crystal	space group	system	theory	remark	energy of defect formation with the Fermi level at the gap centre [eV]
rhombohedral ordered GeTe0.75Se0.25	R3m, no. 160	cobalt-on-germanium substitution (CoGe), at the defect's most favorable μ limit	ML-r²SCAN+rVV10 with HSE06 band edges	further charges may be stable	0.7
monoclinic Cu2Al2Te3S	C2, no. 5	hafnium-on-aluminum substitution (HfAl), at the defect's most favorable μ limit	ML-r²SCAN+rVV10 with HSE06 band edges	further charges may be stable	2.0